1. (010) BrOF₃ surface (P2₁2₁2₁), from the bulk band edges: ML-HSE06 ionization potential 9.66 eV